Estimated by a model fitted to DFT

Compound  Method  Remark  Result
AlB2-type ThNi2(10-10)/hexagonal Zr5Si3(10-10)  ML-estimated r2SCAN+rVV10  -  separation work 4.4 J/m²
C15 NdPt2(110)/orthorhombic LaScO3(100)  ML-estimated r2SCAN+rVV10  this method failed a lab check: work of separation  separation work 1.8 J/m²
I4/mcm V5Si3(110) on P63/mmc Re(10-10)  ML-estimated r2SCAN+rVV10  -  separation work 5.5 J/m²
rhombohedral KDyS2(0001)/trigonal La2O3(01-11)  ML-estimated r2SCAN+rVV10  -  separation work 0.4 J/m²
Pb(001) deposited on CoSi2(111)  ML-estimated r2SCAN+rVV10  this method has passed no lab check, and failed one on pairs that react  ideal work of separation (W_sep) 1.7 J/m²
Ga(010) on ReB2(11−20) (rhenium diboride structure)  ML-estimated r2SCAN+rVV10  this method has passed no lab check, and failed one on pairs that react  ideal work of separation (W_sep) 3.1 J/m²
cubic FeNi3(111)/C40 NbGe2(0001)  ML-estimated r2SCAN+rVV10  -  separation work 3.9 J/m²
cubic LaMg(110)/tetragonal InGaP2(112) [zincblende (110)]  ML-estimated r2SCAN+rVV10  this method failed a lab check: work of separation  separation work 2.2 J/m²
monoclinic LuTaO4(010)/rhombohedral RbLuS2(0001)  ML-estimated r2SCAN+rVV10  -  separation work 0.3 J/m²
cubic ScNiSb(110)/triclinic HfZrO4(101) [baddeleyite (-101)]  ML-estimated r2SCAN+rVV10  -  separation work 1.5 J/m²
rhombohedral MoS2(0001)/rhombohedral RbLuO2(10-14)  ML-estimated r2SCAN+rVV10  -  separation work 0.5 J/m²
tetragonal TaO2(101)/tetragonal Hf5Te4(110)  ML-estimated r2SCAN+rVV10  -  separation work 1.3 J/m²
tetragonal InBi(102)/WC-type MoP(0001)  ML-estimated r2SCAN+rVV10  -  separation work 2.8 J/m²
Pm-3m ZrRu(100) on P21/m ZrS3(001)  ML-estimated r2SCAN+rVV10  this method failed a lab check: work of separation  separation work 3.7 J/m²
orthorhombic Pt2Ge3(001)/β-BaO2H2(001)  ML-estimated r2SCAN+rVV10  this method failed a lab check: work of separation  separation work 0.6 J/m²
R32 Ni3S2(10-11) on I-42d CdGeAs2(100)  ML-estimated r2SCAN+rVV10  this method failed a lab check: work of separation  separation work 1.2 J/m²
P-6m2 TaN(10-10) on P4/nmm SrHBr(001)  ML-estimated r2SCAN+rVV10  this method failed a lab check: work of separation  separation work 0.3 J/m²
tetragonal Ba2CaWO6(001)/tetragonal CdGeAs2(100)  ML-estimated r2SCAN+rVV10  -  separation work 1.3 J/m²
cubic VH2(111)/cubic ZnSe(111)A  ML-estimated r2SCAN+rVV10  this method failed a lab check: work of separation  separation work 0.7 J/m²
β-Ta2N(0001)/rhombohedral TlSbTe2(01-12)  ML-estimated r2SCAN+rVV10  this method failed a lab check: work of separation  separation work 2.6 J/m²
cubic FeCo(110)/monoclinic Ga2O3(100)  ML-estimated r2SCAN+rVV10  this method failed a lab check: work of separation  separation work 1.2 J/m²
trigonal HfS2(0001)/hexagonal CaIn2P2(0001)  ML-estimated r2SCAN+rVV10  -  separation work 0.8 J/m²
R-3m PdCoO2(0001) on Im-3m W(100)  ML-estimated r2SCAN+rVV10  -  separation work 5.8 J/m²
Pbam Ti9Se2(100) on P-3m1 ZrTe2(0001)  ML-estimated r2SCAN+rVV10  -  separation work 1.8 J/m²
rock-salt NdSb(100)/tetragonal Ti4O5(001)  ML-estimated r2SCAN+rVV10  -  separation work 1.5 J/m²
Sr(001) on N-ended Ti3AlN(111) (antiperovskite structure)  ML-estimated r2SCAN+rVV10  this method has passed no lab check, and failed one on pairs that react  ideal work of separation (W_sep) 1.8 J/m²
fcc Ag(110)/orthorhombic MoO3(100)  ML-estimated r2SCAN+rVV10  this method failed a lab check: work of separation  separation work 0.8 J/m²
Cd(0001) on V2C(110) (ζ-Fe2N structure)  ML-estimated r2SCAN+rVV10  this method has passed no lab check, and failed one on pairs that react  ideal work of separation (W_sep) 2.3 J/m²
CsCl-type NdCd(111)/fcc Rh(100)  ML-estimated r2SCAN+rVV10  -  separation work 4.1 J/m²
orthorhombic Ir2Si(010)/hexagonal ZrB2(10-11)  ML-estimated r2SCAN+rVV10  -  separation work 4.3 J/m²
orthorhombic Pd7Se4(010)/monoclinic Ag2ZnSiO4(010)  ML-estimated r2SCAN+rVV10  this method failed a lab check: work of separation  separation work 1.4 J/m²
cubic K2PtCl6(110)/tetragonal BaTiO3(110)  ML-estimated r2SCAN+rVV10  -  separation work 0.4 J/m²